Estimates, from a fitted model

-- ML-estimated transverse sound speed of CuCePO is 2.86 km/s
It is known that HgK2Mg2O9Ta2 has an ML-estimated transverse sound velocity of 2.79 km/s.